Compound	Symmetry	System	Functional	VBM depth below vacuum [eV]
Li2Fe9Cu4O15	Pnna	(0 0 1) surface, from the bulk band edges	ML-r2SCAN+U	4.80
Y2CuAuO4	P2/c	(1 0 0) surface, from the bulk band edges	ML-DFT (r2SCAN)	5.03
Li3LaAs2	P-3m1	(01-12) surface, from the bulk band edges	ML-hybrid DFT (HSE06)	3.96
LaAlCO	P63mc	(10-10) surface, from the bulk band edges	ML-DFT (r2SCAN)	3.36
LiTaO3	R3c	(11-20) surface, from the bulk band edges	ML-hybrid DFT (HSE06)	9.20
Ga2SiS3	P-1	(01-1) surface, from the bulk band edges	ML-r2SCAN+rVV10	5.31
CaZnAs	P6_3/mmc	(10-12) surface, from the bulk band edges	ML-DFT (r2SCAN)	3.38
Zn2Ti3O8	P-1	(0 0 1) surface, from the bulk band edges	ML-hybrid DFT (HSE06)	7.91